ML estimates for known or invented materials (not calculations).

crystal & space group & system & theory & remark & result \\
\hline
tetragonal WGe$_{2}$Pt & P4/mmm & - & ML-r²SCAN & - & formation energy from the elements 0.06 eV/atom \\
SbSe(VSe4) & P212121 & neutral V vacancy, V-rich & ML-r²SCAN & - & E$_{form}$ 4.07 eV \\
monoclinic Mg$_{2}$FeTeO$_{6}$(013) surface & P2$_{1}$/c & from the bulk band edges & ML-r²SCAN+U & - & ionization potential 5.54 eV \\
RuTe2 & Pnnm & Zn on Te's site & ML-HSE & further charges may be stable & (0/-) acceptor level above the valence band 0.24 eV \\
a-Si$_{0.7}$Ba$_{0.3}$O$_{1.03}$N$_{0.44}$ on SiGe & - & - & ML-r²SCAN with hybrid band edges & a learned potential made the glass; this method failed a lab check & conduction-band offset ΔE$_{c}$ (Si$_{0.7}$Ba$_{0.3}$O$_{1.03}$N$_{0.44}$ minus SiGe) 2.38 eV \\
trigonal RbCoIrCl$_{6}$ & P312 & - & ML-r²SCAN+U+rVV10 & - & hole effective mass m$_{p}$* 7.9 m_0 \\
SrLaMnSbO6 & P21 & - & ML-r²SCAN+U & - & hole effective mass m$_{p}$* 3.03 m_0 \\
orthorhombic CuZn$_{3}$InS$_{5}$ & C222$_{1}$ & - & ML-HSE & - & estimated bandgap energy 2.17 eV \\
triclinic KPr(SeO$_{4}$)$_{2}$(1$\bar{1}$2) surface & P$\bar{1}$ & from the bulk band edges & ML-HSE & 4f levels left out & ionization potential 9.01 eV \\
trigonal AlGeCN & P3m1 & - & ML-r²SCAN & - & ion-clamped dielectric constant 5.66 \\
interface of CdS$_{1-x}$Te$_{x}$ (x = 0.0625) with In$_{0.625}$Al$_{0.375}$As$_{0.875}$P$_{0.125}$, strained to Ge (110) & - & - & ML-HSE06 + spin-orbit coupling & this method failed a lab check & valence band offset of CdS$_{0.9375}$Te$_{0.0625}$ with respect to In$_{0.625}$Al$_{0.375}$As$_{0.875}$P$_{0.125}$ -0.99 eV \\
P3S3F3 & R-3 & (0001) surface & ML-r²SCAN+rVV10 & - & ionization potential 6.39 eV \\
cubic La$_{2}$O$_{3}$ & Ia$\bar{3}$ & - & ML-HSE & - & estimated bandgap energy 4.90 eV \\
trigonal TiZr$_{2}$C$_{3}$ & P$\bar{3}$m1 & - & ML-r²SCAN+rVV10 & - & formation energy from the elements -0.99 eV/atom \\
trigonal Y$_{3}$Cu$_{3}$Se$_{4}$ & P3 & selenium vacancy & ML-r²SCAN with HSE06 band edges & further charges may be stable & (+/0) donor level above the valence band 0.49 eV \\
a-Al$_{0.48}$Hf$_{0.37}$Zr$_{0.15}$O$_{1.76}$ & - & - & ML-r²SCAN & a learned potential made the glass & ε(0) 14.9 \\